PdMg₂S₃ (space group Immm, No. 71) was studied in ML-r2SCAN meta-GGA, where its high-frequency dielectric constant equals 8.7.
Within ML-HSE06 hybrid DFT, NaBrO₄·2H₂O (space group P1̄, No. 2) is found to have a high-frequency dielectric constant of 2.20.
Within ML-HSE06, on the structure from r²SCAN+U, ordered Mg₀.₂₅Cd₀.₂₅Zn₀.₅O (space group Pmn2₁, No. 31) is found to have a high-frequency dielectric constant of 3.65.
ZrMoI₄ (space group P3₂21, No. 154) was studied in ML-r2SCAN meta-GGA, where its electronic part of the relative permittivity at the r²SCAN level equals 7.06.
BaMoO₄ (space group I4₁/amd, No. 141) was studied in ML-r2SCAN meta-GGA, where its electronic part of the relative permittivity at the r²SCAN level equals 2.99.
LiTlHAsO₃ (space group P1, No. 1) was studied in ML-r²SCAN and r²SCAN+rVV10, where its high-frequency dielectric constant equals 3.56.
Within ML-r2SCAN meta-GGA, KZnSi₃N₇O₄ (space group P1̄, No. 2) is found to have a high-frequency dielectric constant of 2.66.
K₃TaNb₂(LaO₃)₆ (space group P1̄, No. 2) was studied in ML-HSE06, on the structure from r²SCAN, where its ε_∞ (HSE06) equals 3.72.